Within ML-r2SCAN+rVV10, the sodium (110)–rutile-type titanium dioxide (100) interface (remark: this method failed a lab check) is found to have an interfacial work of separation of 1.1 J m-2.